Predictions of a model fitted to DFT for real and hypothetical materials.

La2O6Se (201) [C2/c, monoclinic]; ML-r2SCAN; estimated gap at face 4.09 eV
In2TeSe4 [I4/m, tetragonal]; ML-r2SCAN+rVV10 and r2SCAN; hole polaron mass 1.21 m_e
Ga2AlRu5Co2 [P4/mbm, tetragonal]; ML-r2SCAN; interband ε2 (0.5 eV) 98
Au2W10Bi2CrTi2 [Pm, monoclinic]; ML-r2SCAN; states at Fermi level 0.453 per eV per atom